These calculated values have been blurred a little, so none is exact

{"formula": "monoclinic HfO2", "case": "one Zr atom in place of a host Hf atom directly beside Ba substituting for Hf", "xc": "approximate HSE06", "remark": "the host may rearrange around Ba_Hf–Zr_Hf(+1); a lower state of Ba_Hf–Zr_Hf(+1) may be missing; the host may rearrange around Ba_Hf(+1); a lower state of Ba_Hf(+1) may be missing", "binding energy (positive if they attract) (Ba_Hf(+1) + Zr_Hf(0) → Ba_Hf–Zr_Hf(+1)) [eV]": -0.88}